Estimates, from a fitted model

Each compound, then its ML-estimated band gap [eV]
AgPSe$_{2}$ (No. 225) 1.7
MoIrO$_{4}$ 1.0
Na$_{0.5}$Tl$_{1.5}$CuSbSe$_{3}$ 1.0
Tl$_{4}$Cu$_{0.9}$Ag$_{0.1}$Sb$_{2}$Cl$_{12}$ 1.8
LaAgSCl$_{2}$ 3.1
Li0.9Zn0.15Ga0.1Ge1.85N3 (Cmc21) 3.7
In$_{0.78}$Ga$_{0.22}$As 0.54
Co$_{1.75}$Cu$_{0.5}$GeH$_{0.08}$S$_{3.92}$ 1.1
ZrSrGe$_{2}$O$_{7}$ 5.3
La$_{4}$Si$_{3}$S$_{6}$O$_{6}$ 4.2
ScH6N1.84O0.16Cl3 4.8
Cs2GeBr6 2.4
ZrK$_{2}$TeO$_{6}$ 3.7
Ga$_{2}$Ba$_{2}$O$_{5}$ 4.5
BaY2MnO5 2.6
K$_{3}$Sb$_{1.01}$In$_{0.99}$Cl$_{9}$ 3.3